Read every value below as a machine-learned estimate of what the stated method would give, not as a calculation or measurement. Some random noise has been added.

System: Ru(0001) bonded to BiOCl(001) (matlockite structure) with carbon impurities at 7.9e14 cm⁻² in between (remark: this method failed a lab check: a work of adhesion's change between two substrates); functional: surrogate r2SCAN+rVV10; work of separation (relaxed separated slabs minus the joined interface, per unit area, with the impurity on its preferred side): 0.4 J/m².
When a layer of Ru(0001) on a substrate of TiSi2(010) (C54 structure) with carbon impurities at 4.9e14 cm⁻² sandwiched between them (remark: this method has passed no lab check, and failed one on pairs that react) is treated with surrogate r2SCAN+rVV10, the relaxed separation work (lower of the values for leaving the impurity on the film or on the substrate) is 4.18 J/m².
The table lists the surrogate r2SCAN+rVV10 impurity-modified work of separation for Tl(0001) bonded to MoB2(01-12) (rhombohedral MoB2 structure) with 1.4e15 fluorine atoms per square centimetre in between (remark: this method has passed no lab check, and failed one on pairs that react) as 1.2 J/m².
System: a film of Cd(0001) on CaO(110) (rock salt structure) with fluorine at a coverage of 3/4 ML at the interface (remark: not checked against measurements); functional: surrogate r²SCAN; separation energy per unit area (after relaxation, impurity kept on the side that minimizes the energy): 2.2 J/m².
Here the work of separation after relaxation for an overlayer of Ga(010) on Ta-terminated TaN(10-11) (tungsten carbide structure) with chlorine at an areal density of 5.2 nm^-2 at the buried interface (remark: not checked against measurements) is given by surrogate r²SCAN as 0.77 J/m².
Q: What is the surrogate r²SCAN relaxed film-substrate work of separation for In(101) in contact with Ta-terminated Ta2N(0001) (ε-Fe2N structure) across an interface containing 12.4 atoms of fluorine per square nanometre (remark: not checked against measurements)? A: about 0.25 J/m².
The value we adopt for the surrogate r²SCAN relaxed work of separation (impurity left on the energetically preferred surface) of Au(111)/Ta3N5(011) (pseudobrookite structure) with chlorine at an areal density of 7.1 nm^-2 between film and substrate (remark: not checked against measurements) is about 0.6 J/m².
Estimated relaxed adhesion energy (work per area to split the interface, minimized over which surface keeps the impurity) for Ti-terminated Ti5Si3(0001) (Mn5Si3 structure) coated with Ag(111), with nitrogen at a coverage of 0.43 ML at the boundary (remark: not checked against measurements) (surrogate r²SCAN): 0.6 J/m².
At the surrogate r²SCAN level, the relaxed separation work for the TiN(001)/TaN(11-20) (ε-TaN structure) interface with hydrogen at a coverage of 0.19 ML (remark: not checked against measurements) is about 0.3 J/m².
For the work of separation for Au(001) deposited over 0.92 ML of sulfur on TiSi(110) (FeB structure) (remark: not checked against measurements), the surrogate r²SCAN value is about 0.2 J/m².
The surrogate r2SCAN+rVV10 relaxed work of separation for the Ga(010)/VN(110) (rock salt structure) junction incorporating sulfur at a coverage of 0.80 ML (remark: this method has passed no lab check, and failed one on pairs that react) is 1.71 J/m².
As for the Au(111)/Nb2O5(111) (B-type pentoxide structure) interface after the addition of 13.9 atoms of chlorine per square nanometre (remark: not checked against measurements), the separation energy per unit area (after relaxation, impurity kept on the side that minimizes the energy) with surrogate r²SCAN comes out at 0.4 J/m².
With surrogate r2SCAN+rVV10, the relaxed interfacial work of separation for the Cd(0001)/Ti2N(110) (anti-rutile structure) interface after the addition of an amount of sulfur equivalent to 0.43 ML (remark: this method has passed no lab check, and failed one on pairs that react) is about 1.21 J/m².
